Predictions of a model fitted to DFT for known or invented materials (not calculations).

Within ML-r2SCAN+rVV10 with HSE06 band edges, Tl(0001) on Hf-ended SrHfO3(101) (orthorhombic perovskite structure) is found to have an electron barrier height of 2.36 eV.
Within ML-PBEsol, Y3AgSr3 in C2/m, monoclinic is found to have an incompressibility of 25.1 GPa.
glassy Al–Si–Te–S (9 at.% Al, 22 at.% Si, 6 at.% Te and 63 at.% S) was studied in ML-r2SCAN+rVV10 (remark: a learned potential made the glass), where its mass density equals 2.30 g/cm3.
Au(001) in contact with MgTiO3(10−14) was studied in ML-r2SCAN+rVV10 with HSE06 band edges, where its electron barrier height equals 1.67 eV.
the RhPb/Si(110) metal-semiconductor junction, with Ga segregated at the interface was studied in ML-r2SCAN with HSE06 band edges (remark: this method failed a lab check), where its electron barrier height equals 0.64 eV.
Within an ML model of the study of a defect (r2SCAN+rVV10, against HSE06's band edges), substitutional Sb on the Ge site in GeSe2 in Fdd2, orthorhombic (remark: further charges may be stable) is found to have a defect formation energy (DFE) with EF at the center of the band gap, under defect-favoring growth conditions of 1.04 eV.
the In0.5625Ga0.4375As/MgS0.625Te0.375 interface on a (001) InP substrate was studied in ML-HSE06 + spin-orbit coupling (remark: this method failed a lab check), where its conduction band offset of MgS0.625Te0.375 with respect to In0.5625Ga0.4375As equals 1.25 eV.
orthorhombic KCuO2(010)/trigonal BaZnO2(10-10) was studied in ML-r2SCAN+rVV10 with HSE06 band edges, where its valence band offset of KCuO2 with respect to BaZnO2 equals -0.98 eV.
Within ML-r2SCAN+rVV10, melt-quenched amorphous Ag–In (94 at.% Ag and 6 at.% In) (remark: a learned potential made the glass) is found to have an energy of formation ΔEf of -0.06 eV atom⁻¹.
Fm-3m Rb2Se(110) on Pa-3 PtP2(110), fit 2 was studied in ML-r2SCAN+rVV10 (remark: this method failed a lab check), where its separation work equals 0.80 J m-2.
Within ML-HSE06 + spin-orbit coupling, the MgS/Cd0.3125Mg0.6875S interface on a (110) GaAs substrate (remark: this method failed a lab check) is found to have a valence band offset of MgS with respect to Cd0.3125Mg0.6875S of -0.43 eV.
Within ML-r2SCAN+rVV10, CsRb4Ge3Br5F10 in P21/m is found to have an effective mass of electrons of 1.44 mₑ.
The (311) surface of Mg4WO7 in F-43m was studied in ML-r2SCAN, where its ionization energy equals 5.82 eV.
Within ML-RPBE, GeTi5Ga3 (10-10) in P63/mcm, hexagonal is found to have a ΔE_H (RPBE) of -0.96 eV.
AlCrF6 in Fm-3m, cubic was studied in ML-r2SCAN, where its shear modulus G equals 72 GPa.
Within ML-r2SCAN, Sn8In7VNb8 (001) in C2/m, monoclinic is found to have a work function Φ of 4.33 eV.